## Nb3Ta2Ru(1 0 2) (P4/mmm, No. 123)
ML-DFT (r2SCAN) results
WF: 4.11 eV

## PrMg4B5S2O11 (Pmn2_1, No. 31)
ML-DFT (r2SCAN) results
hole eff. mass: 3.7 m_e

## largely disordered Be3Pt on HfSiO4
ML-DFT (r2SCAN) results
remark: a learned potential made the glass
W_sep (unrelaxed): 2.37 J/m2

## KNa2Ni2O4(0 1 0) (P2_1/c, No. 14), from the bulk band edges
ML-hybrid DFT (HSE06) results
ionization potential: 4.46 eV

## YRu2Al (P6_3/mmc, No. 194)
ML-DFT (r2SCAN) results
resistivity ρ at 300 K: 62 micro-ohm cm

## Sc4PdCo3 (P4/mbm, No. 127)
ML-DFT (r2SCAN) results
predicted electronic band gap: 0.00 eV

## LiCo3O6 (C2/m, No. 12), O diffusion via vacancies, ion charge: -2, path: the easiest
ML-r²SCAN on a learned potential's paths results
activation energy for migration: 1.52 eV

## CsAsP2O8(10-10) (P-3, No. 147), from the bulk band edges
ML-DFT (r2SCAN) results
ionization potential: 9.00 eV

## I4/mmm Sr4As2O(001) covered by F-43m GaSb(110)
ML-r²SCAN+rVV10 with HSE06 band edges results
ΔEv (GaSb relative to Sr4As2O): 0.67 eV

## Os(0001) on Nb2O5(100) (B-type pentoxide structure)
ML-r²SCAN+rVV10 with HSE06 band edges results
Ec − EF at the interface: 0.87 eV

## Li3TaSe4 (C2/c)
ML-DFT (r2SCAN) results
static εr: 19.8

## ordered K0.5Na1.5Te2O7 (R-3, No. 148)
ML-r²SCANh results
static εr: 9.1

## C12H16N4O6S (P2_1, No. 4)
ML-r²SCAN+rVV10 results
predicted electronic band gap: 3.23 eV

## Ni3InIO8 (Cmce, No. 64), calculated at 300 K
ML-r²SCAN+U results
lattice thermal conductivity without isotope scattering: 9.3 W m⁻¹ K⁻¹

## Sr3Al3Ge2SbO14 (P321, No. 150), Sb-site Fe
ML-r²SCAN with HSE06 band edges results
remark: further charges may be stable
(+1/0) level relative to the valence band maximum: 0.87 eV

## CuAlSiO4 (R3c, No. 161)
ML-DFT (r2SCAN) results
remark: without LO-TO splitting
highest phonon wavenumber at q = 0 (without LO–TO splitting): 1128 cm^-1

## TiB on BP(110)
ML-DFT (r2SCAN) results
interfacial energy: 1.60 J/m2

## Y3HfZr2Sc3B18(11-26) (P6mm, No. 183)
an ML model of the study of adsorption in HSE06 (starting from r²SCAN's structures) results
HSE06-calculated hydrogen adsorption energy ΔE_H: -1.28 eV

## Ba(110) in contact with BiOCl(001) (matlockite type)
ML-r²SCAN+rVV10 results
remark: this method failed a lab check
ideal work of separation (W_sep): 1.12 J/m2

## CeAu2In (Fm-3m, No. 225)
ML-DFT (r2SCAN) results
plasma energy ħω_p: 4.69 eV

## Pm-3m ScPt3(100) on top of F-43m BN(110)
ML-r²SCAN+rVV10 results
remark: this method failed a lab check
separation work: 1.81 J/m2

## amorphous Si76Ta24 oxynitride with 14% N
ML-DFT (r2SCAN) results
remark: a learned potential made the glass
formation energy E_f: -2.59 eV/atom

## ZnP2 (P2_1/c, No. 14)
ML-DFT (r2SCAN) results
ε_elec from r2SCAN: 9.2

## Zn9Ga4Te11(0 0 1) (Pmm2, No. 25)
ML-r²SCAN+rVV10 results
surface energy σ: 0.50 J/m2

## WAg2Se4 homobilayer
ML-r²SCAN+rVV10 results
remark: this method failed a lab check
interfacial work of separation: 0.280 J/m2

## Ca6Si3Ge5Te6S12 (P-4m2)
ML-HSE06+D3 results
predicted electronic band gap: 1.47 eV

## Y15Cr5Te3S (Aea2), Te migration by the vacancy mechanism, path: the easiest
ML-r²SCAN on a learned potential's paths results
activation energy for migration: 1.90 eV

## ScIn2(1 0 5) (I4_1/amd, No. 141)
ML-DFT (r2SCAN) results
WF: 4.04 eV

## Sr3Cu2Sc2O5Se2 (I4/mmm, No. 139)
ML-DFT (r2SCAN) results
effective mass of electrons: 0.36 m_e

## Ca2GaNi2SnPd2 (P3m1)
ML-DFT (PBEsol) results
modulus of rigidity: 30.2 GPa

## Mg2ZnGe2OS6(0 0 1) (P-42_1m, No. 113), from the bulk band edges
ML-hybrid DFT (HSE06) results
ionization potential: 7.29 eV

## ordered Hf0.5Zr0.5NbB4 (P4/nmm, No. 129)
ML-r²SCAN+rVV10 results
bulk modulus B: 275 GPa